Surrogate-model predictions

Formula; Functional; Remark; Ideal work of separation (W_sep) [J/m^2]
α-Ti3SiC2(0001) on a cubic Sc3InN(100) substrate; surrogate r2SCAN+rVV10; -; 2.77
cubic YbHg(110) on a 4H SiC(11-20) substrate; surrogate r2SCAN+rVV10; this method failed a lab check: work of separation; 2.19
hexagonal TaSi2(10-10) on a cubic SrHg(110) substrate; surrogate r2SCAN+rVV10; -; 2.05
hexagonal TaS2(0001) on a body-centered cubic Ta(100) substrate; surrogate r2SCAN+rVV10; -; 3.15
orthorhombic CaTi2O4(010) on an orthorhombic CuTe(001) substrate; surrogate r2SCAN+rVV10; -; 1
P63/mmc Dy(10-10) on P42/mnm TiO2(101); surrogate r2SCAN+rVV10; this method failed a lab check: work of separation; 2.96
hexagonal GaN(11-20) on a kesterite-type Cu2ZnSnS4(001) substrate; surrogate r2SCAN+rVV10; -; 1.34
B1 TbTe(100) on a cubic YSb(100) substrate; surrogate r2SCAN+rVV10; -; 1.13
Pbca PdSe2(001) on Fm-3m LiBr(100); surrogate r2SCAN+rVV10; -; 0.22
B2 SmRh(110) on a CuAu-type NbIr(100) substrate; surrogate r2SCAN+rVV10; -; 3.82
orthorhombic PtSi(011) on a cubic NiAl(111) substrate; surrogate r2SCAN+rVV10; -; 3.19
P63/mcm Ti5Si3(10-10) on P63/mmc Hf(10-10); surrogate r2SCAN+rVV10; -; 3.85
P42/mnm MgTa2O6(100) on P-3m1 SrMg2Sb2(10-11); surrogate r2SCAN+rVV10; -; 0.64
I4/mmm In(001) on P-3m1 La2O3(01-11); surrogate r2SCAN+rVV10; this method failed a lab check: work of separation; 0.6
full-Heusler Co2FeAl(100) on a tetragonal Cu2CdSnS4(001) substrate; surrogate r2SCAN+rVV10; this method failed a lab check: work of separation; 2.38
Cu3Au-type HfIr3(100) on an orthorhombic perovskite SrNbO3(010) substrate; surrogate r2SCAN+rVV10; -; 3.79